These calculated values have been blurred a little, so none is exact.

The value we adopt for the approximate r²SCAN segregation energy (from the interior of Si0.5Ge0.5) of the Si0.5Ge0.5/Ge(001) interface containing Li interstitials (1.55 x 10^14 cm^-2) (remark: the alloy is an ordered stand-in) is 0.12 eV.
For Mg incorporated on Ga or In sites at the In0.5Ga0.5As/InP(001) heterojunction interface (1.43 x 10^14 cm^-2), the segregation energy (from the interior of In0.5Ga0.5As) at the approximate r²SCAN level of theory is 0.14 eV.
Approximate r²SCAN | the Si0.5Ge0.5/Si(001) interface containing Cu interstitials (0.84 x 10^14 cm^-2) (remark: another sort of site lies lower; the alloy is an ordered stand-in) | segregation energy (from the interior of Si0.5Ge0.5) | -0.3 eV
The approximate HSE value of the segregation energy (from the interior of Si0.75Ge0.25) for Sb_Ge or Sb_Si at the Si0.75Ge0.25/Si(001) interface (1.69 x 10^14 cm^-2) (remark: the alloy is an ordered stand-in) is -0.02 eV.
The segregation energy (from the interior of Ge) obtained with approximate r²SCAN for Al in place of Ge at the interface of GaAs on Ge(001) (0.78×10¹⁴ per cm²) is about -0.7 eV.
Next is Be incorporated on Al or Ga sites at the Al0.5Ga0.5As/GaAs(001) heterojunction interface (1.56 x 10^14 cm^-2), where approximate r²SCAN puts the segregation energy (from the interior of GaAs) at about 0.0 eV.
The approximate r²SCAN prediction for the segregation energy (from the interior of Ge) of P in place of Ge at the interface of GaAs on Ge(001) (0.78×10¹⁴ per cm²) is -0.20 eV.
The value we adopt for the approximate r²SCAN segregation energy (from the interior of In0.5Ga0.5P) of Mn in place of Al, Ga or In at the interface of In0.5Al0.5P on In0.5Ga0.5P(001) (1.55×10¹⁴ per cm²) is 0.0 eV.
Next is Sn incorporated on Al or In sites at the In0.5Al0.5As/InP(001) heterojunction interface (0.72 x 10^14 cm^-2), where approximate r²SCAN puts the segregation energy (from the interior of InP) at -0.11 eV.
Property: segregation energy (from the interior of In0.5Ga0.5P); system: B in place of Ga or In at the interface of In0.5Ga0.5P on GaAs(001) (1.56×10¹⁴ per cm²); approximate r²SCAN value: about -0.07 eV.
If you need the segregation energy (from the interior of Si) for Tl_Ge or Tl_Si at the Si0.75Ge0.25/Si(001) interface (1.69 x 10^14 cm^-2) (remark: the alloy is an ordered stand-in), approximate HSE gives -0.20 eV.
We report the approximate HSE segregation energy (from the interior of Si) for Al substituting for Si at the interface between GaP and the Si(001) substrate (1.69 x 10^14 cm^-2) as -1.1 eV.
Based on approximate r²SCAN, the segregation energy (from the interior of Si0.5Ge0.5) for Tl_Ge or Tl_Si at the Si0.5Ge0.5/Si(110) interface (1.19 x 10^14 cm^-2) (remark: the alloy is an ordered stand-in) is estimated at about 0.07 eV.
At the approximate r²SCAN level, the segregation energy (from the interior of Si) for the GaP/Si(001) interface containing Na interstitials (1.69 x 10^14 cm^-2) is 0.02 eV.
The segregation energy (from the interior of GaAs) obtained with approximate HSE for S incorporated on As or P sites at the In0.5Ga0.5P/GaAs(001) heterojunction interface (1.56 x 10^14 cm^-2) is about -0.2 eV.
The approximate r²SCAN data give the segregation energy (from the interior of In0.25Ga0.75As) for Be incorporated on Ga or In sites at the In0.25Ga0.75As/GaAs(001) heterojunction interface (1.56 x 10^14 cm^-2) as -0.01 eV.
Based on approximate r²SCAN, the segregation energy (from the interior of Si) for Al substituting for Ge or Si at the Si/Si0.75Ge0.25(001) interface (0.83 x 10^14 cm^-2) (remark: the alloy is an ordered stand-in) is estimated at about -0.14 eV.
Question: For C_Ge or C_Si at the Si0.75Ge0.25/Si(110) interface (1.19 x 10^14 cm^-2) (remark: the alloy is an ordered stand-in), what is the segregation energy (from the interior of Si) in approximate r²SCAN? Answer: -0.05 eV.
